Surrogate-model predictions:

CsH2AsO4·H2O in P21/m by ML-r2SCAN+rVV10 (remark: without LO-TO splitting) → highest zone-center phonon frequency 3426 cm⁻¹
La₂SiN₂Se₂ in I4/mmm, no. 139 by ML-DFT (r2SCAN) (remark: without LO-TO splitting) → highest zone-center phonon frequency 691 cm⁻¹
BaHfGe2O7 in C2 by ML-DFT (r2SCAN) (remark: without LO-TO splitting) → highest zone-center phonon frequency 881 cm⁻¹
Mg₃Sc₂InN₅ in I-43m, no. 217 by ML-r2SCANh (remark: without LO-TO splitting) → highest zone-center phonon frequency 675 cm⁻¹
CaAl2S4 in I4/m by ML-r2SCANh (remark: without LO-TO splitting) → highest zone-center phonon frequency 526 cm⁻¹
Bi₄SnS₈ in R3m, no. 160 by ML-HSEsol (remark: without LO-TO splitting) → highest zone-center phonon frequency 321 cm⁻¹
Hg₃InAlSe₆ in R3, no. 146 by ML-r2SCAN+rVV10 (remark: without LO-TO splitting) → highest zone-center phonon frequency 355 cm⁻¹
CrRh₆H₂O₄N₂·2H₂O in P-1, no. 2 by ML-r2SCAN+rVV10 (remark: without LO-TO splitting) → highest zone-center phonon frequency 2483 cm⁻¹
Ca₂YO₃ in Immm, no. 71 by ML-DFT (r2SCAN) (remark: without LO-TO splitting) → highest zone-center phonon frequency 452 cm⁻¹
SrSc₂Ag₂SnTe₃O₃ in Cmcm, no. 63 by ML-DFT (r2SCAN) (remark: without LO-TO splitting) → highest zone-center phonon frequency 522 cm⁻¹
SrP₄O₁₁ in P6₃22, no. 182 by ML-DFT (r2SCAN) (remark: without LO-TO splitting) → highest zone-center phonon frequency 1336 cm⁻¹
KAl₂SbO₆ in P1, no. 1 by ML-DFT (r2SCAN) (remark: without LO-TO splitting) → highest zone-center phonon frequency 832 cm⁻¹
Ca2YNbO6 in C2/m by ML-DFT (r2SCAN) (remark: without LO-TO splitting) → highest zone-center phonon frequency 782 cm⁻¹
Ca₂VF₈ in C2/m, no. 12 by ML-r2SCAN+U+rVV10 (remark: without LO-TO splitting) → highest zone-center phonon frequency 664 cm⁻¹
Ca₂BaSi₂O₇ in P-42₁m, no. 113 by ML-DFT (r2SCAN) (remark: without LO-TO splitting) → highest zone-center phonon frequency 1022 cm⁻¹
CuAlGe2S6 in C2/c by ML-DFT (r2SCAN) (remark: without LO-TO splitting) → highest zone-center phonon frequency 466 cm⁻¹
Li4Ni3V3O12Cl in P-43n by ML-r2SCAN+U (remark: without LO-TO splitting) → highest zone-center phonon frequency 912 cm⁻¹
Cs₃InOS₂ in C2/m, no. 12 by ML-r2SCAN+rVV10 (remark: without LO-TO splitting) → highest zone-center phonon frequency 504 cm⁻¹
OAl₄Te₄Se in R3m, no. 160 by ML-DFT (r2SCAN) (remark: without LO-TO splitting) → highest zone-center phonon frequency 722 cm⁻¹
C₁₀H₂₀CaN₂O₈Be₂ in P-1, no. 2 by ML-r2SCAN+rVV10 (remark: without LO-TO splitting) → highest zone-center phonon frequency 3433 cm⁻¹
H₂SiO₃ in Cmc2₁, no. 36 by ML-DFT (r2SCAN) (remark: without LO-TO splitting) → highest zone-center phonon frequency 3488 cm⁻¹
Li₄FeNbO₆ in C2, no. 5 by ML-r2SCAN+U (remark: without LO-TO splitting) → highest zone-center phonon frequency 715 cm⁻¹
Fr₆Rb₄Mn₅Te₁₀ in Ibam, no. 72 by ML-r2SCAN+rVV10 (remark: without LO-TO splitting) → highest zone-center phonon frequency 206 cm⁻¹
Na₄Ga₄Te₃SeO₂₀ in C2/c, no. 15 by ML-r2SCANh (remark: without LO-TO splitting) → highest zone-center phonon frequency 879 cm⁻¹
Ruddlesden–Popper Sr₃Zr₂O₇ in Cmc2₁, no. 36 by ML-r2SCANh (remark: without LO-TO splitting) → highest zone-center phonon frequency 752 cm⁻¹
Hf₃Nb₂As₄O₂₁ in Pnma, no. 62 by ML-DFT (r2SCAN) (remark: without LO-TO splitting) → highest zone-center phonon frequency 1034 cm⁻¹
HfTiO4 in P1 by ML-DFT (r2SCAN) (remark: without LO-TO splitting) → highest zone-center phonon frequency 811 cm⁻¹
MgHgSiO₄ in Cmcm, no. 63 by ML-DFT (r2SCAN) (remark: without LO-TO splitting) → highest zone-center phonon frequency 942 cm⁻¹
SrBeSiO₄ in Cm, no. 8 by ML-DFT (r2SCAN) (remark: without LO-TO splitting) → highest zone-center phonon frequency 1032 cm⁻¹
CdIn₄Se₇ in C2, no. 5 by ML-HSEsol (remark: without LO-TO splitting) → highest zone-center phonon frequency 233 cm⁻¹
Sr₆Sc₂Hg₂Se₃O₈ in Pmc2₁, no. 26 by ML-DFT (r2SCAN) (remark: without LO-TO splitting) → highest zone-center phonon frequency 630 cm⁻¹
La₆Sn₂N in Fm-3m, no. 225 by ML-DFT (r2SCAN) (remark: without LO-TO splitting) → highest zone-center phonon frequency 304 cm⁻¹